| compound | space group | case | theory | result |
|---|---|---|---|---|
| tetragonal CrBaN$_2$ | P4/nmm | - | ML-DFT-r2SCAN | estimated energy gap 0.00 eV |
| Y2Fe3B6 | Cmmm | (010) surface | ML-DFT-r2SCAN | work function Φ 3.07 eV |